Neural-network predictions (not calculations):

Calculations on BaSb$_4$Pt$_3$RhAu (space group R-3m) with ML-DFT (r2SCAN) yield an interband contribution to ε$_2$ at 1.25 eV of 25.4. Calculations on strontium magnesium copper antimonide (Sr$_3$Mg$_3$Cu$_2$Sb$_2$) (space group P-62m) with ML-DFT (r2SCAN) yield an interband contribution to ε$_2$ at 1.25 eV of 13.4.